These calculated values have been blurred a little, so none is exact.

The value we adopt for the approximate HSE06 hybrid DFT E_bind (n-type limit, E_F = E_c, positive means attraction) of the Ga–H complex (Ga_Si–H_i) in zinc blende SiGe (modeled as an ordered alloy) is about -0.2 eV.
The approximate PBE0 value of the E_bind (Al_Hf′ + Al_Hf′ ⇌ (Al_Hf–Al_Hf)′′, positive means attraction) for the Al–Al complex (Al_Hf–Al_Hf) in monoclinic HfO2 is -0.2 eV.
The E_bind (S_O•••• + Sr_Hf× ⇌ (S_O–Sr_Hf)••••, positive means attraction) that approximate HSE06 hybrid DFT assigns to the S–Sr complex (S_O–Sr_Hf) in monoclinic HfO2 (P2_1/c, no. 14) (remark: S_O–Sr_Hf(+4) may not be converged; the host may rearrange around Sr_Hf(0)) is 3.7 eV.
Q: What is the approximate PBE0 E_bind (In_Sn′ + In_Sn× ⇌ (In_Sn–In_Sn)′, positive means attraction) for the In–In complex (In_Sn–In_Sn) in rutile SnO2 (P4_2/mnm, no. 136)? A: 0.5 eV.
The predicted E_bind (n-type limit, E_F = E_c, positive means attraction) for the Ca–vacancy complex (Ca_Ga–V_Ga) in beta-Ga2O3 (remark: Ca_Ga–v_Ga(-4) may not be converged; Ca_Ga–v_Ga can rearrange into a lower defect; v_Ga can rearrange into a lower defect), using approximate HSE06 hybrid DFT, is about -0.89 eV.
Entry for the O–vacancy pair (O_C–V_C) in cubic C (Fd-3m, no. 227): approximate HSE06 hybrid DFT E_bind (O_C× + V_C′ ⇌ (O_C–V_C)′, positive means attraction) = 5.18 eV.
In approximate HSE06 hybrid DFT, the E_bind (S_O•• + Ta_Hf• ⇌ (S_O–Ta_Hf)•••, positive means attraction) associated with the S–Ta complex (S_O–Ta_Hf) in monoclinic HfO2 (remark: a level of S_O–Ta_Hf may be missing) is -0.83 eV.
Next is the Al–La complex (Al_Hf–La_Hf) in ferroelectric orthorhombic HfO2 (remark: the host may rearrange around Al_Hf–La_Hf(+1); the host may rearrange around La_Hf(+1)), where approximate PBE0 puts the E_bind (Al_Hf× + La_Hf• ⇌ (Al_Hf–La_Hf)•, positive means attraction) at about 1.59 eV.
Here the E_bind (n-type limit, E_F = E_c, positive means attraction) for the Al–Al complex (Al_Si–Al_Si) in sinoite (Si2N2O) is given by approximate HSE06 hybrid DFT as -0.84 eV.
The approximate HSE06 hybrid DFT functional places the E_bind (n-type limit, E_F = E_c, positive means attraction) for the Sb–vacancy pair (Sb_Si–V_Si) in Si (remark: the host may rearrange around v_Si(-2)) at 1.63 eV.
The approximate HSE06 hybrid DFT data give the E_bind (C_Si× + F_i′ ⇌ (C_Si–F_i)′, positive means attraction) for C on Si's site next to interstitial F in 4H-SiC (P63mc) (remark: C_Si–F_i can rearrange into a lower defect) as about -0.28 eV.
For Y on Al's site next to a vacancy of Al in wurtzite AlN (P63mc) (remark: Y_Al–v_Al can rearrange into a lower defect; v_Al can rearrange into a lower defect), the E_bind (Y_Al× + V_Al′′′ ⇌ (Y_Al–V_Al)′′′, positive means attraction) expected from approximate HSE06 hybrid DFT is about 0.17 eV.
We consider the Hf–N complex (Hf_Ge–N_O) in alpha-quartz GeO2 (P3_121, no. 152) (remark: the host may rearrange around Hf_Ge–N_O(+2); the host may rearrange around N_O(+2)), for which the approximate PBE0 E_bind (Hf_Ge× + N_O•• ⇌ (Hf_Ge–N_O)••, positive means attraction) is 0.66 eV.
Going by approximate r2SCAN meta-GGA, the E_bind (B_Si× + C_N• ⇌ (B_Si–C_N)•, positive means attraction) for the B–C complex (B_Si–C_N) in β-Si3N4 (P6_3/m, no. 176) should be 1.3 eV.
This section concerns Cu on Zn's site next to Sn on Zn's site in wurtzite ZnO (P63mc), whose E_bind (Cu_Zn× + Sn_Zn• ⇌ (Cu_Zn–Sn_Zn)•, positive means attraction) in approximate HSE06 hybrid DFT is about 0.06 eV.
